A fitted model's guesses for materials that may not exist

Q: What does ML-RPBE give for the (001) surface of CuSn2Sb3 in Cc?
A: The surface energy is 0.32 J/m².

Q: What does ML-DFT-PBEsol give for a (100) slab of Zr3TiN4 in Pm-3m, #221?
A: The surface energy is 1.59 J/m².

Task: estimate the ML-DFT-r2SCAN result for a (011) slab of GdZrO4 in Pbam, #55.
Answer: surface energy 1.12 J/m²

Q: What does ML-DFT-r2SCAN give for the (110) surface of Sc8Be2Al3GaCu6 in P4mm?
A: The surface energy is 1.53 J/m².

Task: estimate the ML-DFT-r2SCAN result for a (110) slab of Mg3TeO6 in P21/c, #14.
Answer: surface energy 1.52 J/m²

Q: What does ML-r²SCAN+rVV10 give for a (101) slab of ScThS3 in Pnma, #62?
A: The surface energy is 0.94 J/m².

Task: estimate the ML-DFT-r2SCAN result for a (100) slab of YPtAl in Pnma, #62.
Answer: surface energy 1.52 J/m²

Task: estimate the ML-r²SCAN+rVV10 result for a (10-14) slab of CaP4S7 in P-3m1, #164.
Answer: surface energy 0.25 J/m²

Q: What does ML-DFT-r2SCAN give for a (101) slab of Ca3Zn(SeO3)4 in I41/a, #88?
A: The surface energy is 0.47 J/m².

Task: estimate the ML-DFT-r2SCAN result for the (0001) surface of Y5Si2B4N2 in P-3m1.
Answer: surface energy 1.45 J/m²

Task: estimate the ML-DFT-PBEsol result for a (116) slab of HfGeAl2 in I4/mmm, #139.
Answer: surface energy 1.35 J/m²

Task: estimate the ML-DFT-r2SCAN result for a (100) slab of ThHfO4 in I41/amd, #141.
Answer: surface energy 0.96 J/m²